Formula, Symmetry, Theory, Vibrational free energy (600 K) [meV/atom]
Ca2PtAlO6, P21/c, ML-r2SCAN meta-GGA, -37
Cs2KAlF6, R-3m, ML-r2SCAN meta-GGA, -130
AlGa2Bi3SbP, P4mm, ML-r2SCAN+rVV10, -204
Y21Cr8Sn3O48, Cmc21, ML-r2SCAN meta-GGA, -50
cubic ZnTa3, Pm-3n, ML-r2SCAN meta-GGA, -194
orthorhombic SrO2, Pnma, ML-r2SCAN meta-GGA, -89
cubic MnCu3Se4, P-43m, ML-r2SCAN meta-GGA, -177
cubic ZrCa6S8, Fm-3m, ML-r2SCAN+rVV10, -118